{"compound": "Sc12Si3BiAs2Se6", "space_group": "P2/m, no. 10", "method": "ML-r2SCAN+rVV10", "intensity reflection coefficient at 633 nm [%]": 40.5}
{"compound": "SnC", "space_group": "F-43m, no. 216", "method": "ML-HSEsol", "crystallographic density Dx [g cm⁻³]": 7.04}